Machine-learning estimates for real and hypothetical materials (not simulated directly).

compound; symmetry; theory; CBM effective mass [m_0]
VSe2Br2; P-1; ML-r2SCAN+rVV10; 2.9
In2Ba2P2S9; P2_1/c; ML-r2SCAN+rVV10; 1.17